compound, symmetry, case, theory, remark, result
tetragonal Co₉Ir₄Y₂Zn₉, #139, -, ML-r²SCAN, -, bulk elastic modulus 152 GPa
trigonal As₇Fe₁₂Ho₂, #147, (3-2-11) slab, ML-r²SCAN, -, work function 4.13 eV
tetragonal B₂Zr₃, #127, -, ML-r²SCAN, -, electrical resistivity at 300 K 52 μΩ-cm
tetragonal Bi₂OS₂(001) with a SnSe(010) (Cmcm) overlayer, -, -, ML-r2SCAN+rVV10, this method failed a lab check, work per unit area to separate the interface into two free surfaces 0.44 J/m²
rhombohedral Bi₂Te₂S(0001) with a cubic PbF₂(111) overlayer, -, -, ML-r2SCAN+rVV10, this method failed a lab check, work per unit area to separate the interface into two free surfaces 0.29 J/m²
monoclinic O₆OsPb₂Rh, #12, -, ML-r²SCAN, -, formation energy from the elements -1.13 eV/atom
trigonal Cl₃H₆LaO₆Tl₃, #164, -, ML-r²SCAN, -, formation energy from the elements -1.49 eV/atom
trigonal Mg₃Rh₄Sn, #164, -, ML-r²SCAN, -, plasma frequency 5.19 eV
hexagonal MoS₂(0001)/cubic BaSnO₃(100) heterojunction, -, -, ML-r2SCAN+rVV10 with HSE06 band edges, -, barrier height for holes going from MoS₂ to BaSnO₃ 0.89 eV
orthorhombic Al₃As₃TeZn, #31, -, ML-HSEsol, -, εs 10.2
amorphous Si34La30Co22W14 oxide, -, -, ML-r2SCAN with HSE06's shift, a learned potential made the glass; this method failed a lab check, predicted Tauc gap energy ET 4.48 eV
monoclinic BiF₆KTl, #15, -, ML-r2SCAN+U, without LO-TO splitting, ω_max(Γ) 423 1/cm
Sc4AsPo3, P63/mmc, -, ML-r²SCAN, -, bulk elastic modulus 65 GPa
InAs₁₋ₓSbₓ (x = 0.125)/MgS₁₋ₓSeₓ (x = 0.8125) heterojunction on Zn₀.₄₃₇₅Cd₀.₅₆₂₅Se(001), -, -, ML-HSE06 + SOC, this method failed a lab check, barrier height for holes going from InAs₀.₈₇₅Sb₀.₁₂₅ to MgS₀.₁₈₇₅Se₀.₈₁₂₅ 2.14 eV
trigonal AsFe₇Zr₄, #164, -, ML-r²SCAN, -, predicted E_gap 0.00 eV
61.9ZrO₂·29La₂O₃·9SiO₂ glass, -, -, ML-r2SCAN with HSE06's shift, a learned potential made the glass; this method failed a lab check, predicted Tauc gap energy ET 5.28 eV
Ga₂₀Ge₁₂As₁₄Se₃₁S₂₃ glass, -, -, ML-r2SCAN+D3, a learned potential made the glass, predicted Eg excluding tail states 1.82 eV
amorphous Zr58Cr42 oxide, -, -, ML-r2SCAN+rVV10, a learned potential made the glass, volumetric mass density 4.97 g/cm3
amorphous Si57Cu36Ca7 oxynitride with 44% N, -, -, ML-r2SCAN+rVV10, a learned potential made the glass, formation energy per atom (E_form) -1.75 eV/atom
KₓAg₁₋ₓNbO₃ (x = 0.5)/SrHfₓSn₁₋ₓO₃ (x = 0.75) heterojunction on SrHf₀.₇₅Sn₀.₂₅O₃(001), -, -, an ML model of a dielectric-dependent hybrid + SOC, this method failed a lab check, barrier height for holes going from K₀.₅Ag₀.₅NbO₃ to SrHf₀.₇₅Sn₀.₂₅O₃ 0.95 eV
tetragonal Lu₂OsV, #123, -, "ML-r2SCAN, quasi-harmonic to first order", -, αV/3 at 300 K (r2SCAN) 9.1 ppm/K
4H-SiC/a-Sc₀.₆Ho₀.₄O₁.₅ interface, -, -, ML-r2SCAN with hybrid band edges, a learned potential made the glass; this method failed a lab check; 4f levels left out, conduction band offset (Sc₀.₆Ho₀.₄O₁.₅ relative to 4H-SiC) 0.35 eV
InₓGa₁₋ₓSb (x = 0.4375)/Al₀.₆₈₇₅Ga₀.₃₁₂₅As₀.₈₁₂₅Sb₀.₁₈₇₅ heterojunction on GaAs(001), -, -, ML-HSE06 + SOC, this method failed a lab check, barrier height for electrons going from In₀.₄₃₇₅Ga₀.₅₆₂₅Sb to Al₀.₆₈₇₅Ga₀.₃₁₂₅As₀.₈₁₂₅Sb₀.₁₈₇₅ 0.34 eV
In0.4375Al0.4375Ga0.125As/In0.6875Al0.25Ga0.0625P on InP(001), -, -, ML-HSE06 + SOC, this method failed a lab check, barrier height for holes going from In₀.₄₃₇₅Al₀.₄₃₇₅Ga₀.₁₂₅As to In₀.₆₈₇₅Al₀.₂₅Ga₀.₀₆₂₅P 0.25 eV